# Properties predicted by machine learning

SrBr2·6H2O (space group #150)
functional: ML-DD-RSH-CAM with spin-orbit coupling
predicted band gap: 7.71 eV

Ni(110)–BiOCl monolayer interface
functional: ML-r2SCAN+rVV10
unrelaxed work of separation: 0.79 J/m²

Cs2ZnOs(CN)6 (space group #225)
functional: ML-r2SCAN
bulk modulus: 63 GPa

glassy Zr–Ta–Hf–O (17.2 at.% Zr, 8.9 at.% Ta, 5.7 at.% Hf and 68.2 at.% O)
functional: ML-r2SCAN
remark: a learned potential made the glass
static dielectric constant: 21.7